Formula & Functional & Mass density ρm [g/cm3] \\
\hline
amorphous Ge59Si7Se23Te11 & an ML model of a learned potential & 4.70 \\
amorphous Ge19Si22Se59 & an ML model of a learned potential & 3.69 \\
amorphous Ga94V6 oxide & an ML model of a learned potential & 4.26 \\
amorphous Si50Sc46Y4 oxide & an ML model of a learned potential & 3.04 \\
non-crystalline GeAsTeSe (atomic ratio Ge:As:Te:Se = 11:47:36:6) & an ML model of a learned potential & 5.01 \\
amorphous Ge41Si16Se43 & an ML model of a learned potential & 4.17 \\
amorphous Sb17Ga6S77 & an ML model of a learned potential & 3.11 \\
amorphous Ta58S37La5 oxide & an ML model of a learned potential & 5.23 \\
non-crystalline Al–Ga–O (31.2 at.% Al, 8.8 at.% Ga and 60 at.% O) & an ML model of a learned potential & 3.27 \\
non-crystalline Y–Si–Mg–O (17.7 at.% Y, 17.3 at.% Si, 1.8 at.% Mg and 63.1 at.% O) & an ML model of a learned potential & 3.85 \\
non-crystalline GeSiAsTeSe (atomic ratio Ge:Si:As:Te:Se = 11:11:14:52:12) & an ML model of a learned potential & 4.75 \\
amorphous Ta52As48 oxide & an ML model of a learned potential & 5.20 \\
amorphous Si46Al39Y9Ti6 oxynitride with 28% N & an ML model of a learned potential & 3.05 \\
non-crystalline Si–La–Ti–O (23.5 at.% Si, 7.6 at.% La, 3.5 at.% Ti and 65.4 at.% O) & an ML model of a learned potential & 3.25 \\
non-crystalline Si–Y–O–N (25.7 at.% Si, 13.2 at.% Y, 40.9 at.% O and 20.2 at.% N) & an ML model of a learned potential & 3.62 \\
amorphous Si40Al27Y21Ta12 oxide & an ML model of a learned potential & 3.78 \\
non-crystalline GeSiSe (atomic ratio Ge:Si:Se = 7:11:82) & an ML model of a learned potential & 3.70 \\
non-crystalline Si–Y–Sc–O–N (16.8 at.% Si, 15.3 at.% Y, 7.1 at.% Sc, 48 at.% O and 12.8 at.% N) & an ML model of a learned potential & 3.96 \\
amorphous Ga–As–S (19 at.% Ga, 37 at.% As and 44 at.% S) & an ML model of a learned potential & 3.63 \\
non-crystalline Si–Y–Ta–O–N (28.9 at.% Si, 4 at.% Y, 3.7 at.% Ta, 44.4 at.% O and 19 at.% N) & an ML model of a learned potential & 3.46 \\
non-crystalline Si–Sr–Sc–O (25.4 at.% Si, 9.6 at.% Sr, 1.8 at.% Sc and 63.2 at.% O) & an ML model of a learned potential & 2.94 \\
non-crystalline GaSiSe (atomic ratio Ga:Si:Se = 3:20:77) & an ML model of a learned potential & 3.49 \\
non-crystalline Si–Ta–Mg–O (25.5 at.% Si, 4.4 at.% Ta, 4.1 at.% Mg and 66 at.% O) & an ML model of a learned potential & 2.96 \\
non-crystalline GaGeSiTeSe (atomic ratio Ga:Ge:Si:Te:Se = 5:26:9:21:39) & an ML model of a learned potential & 4.47 \\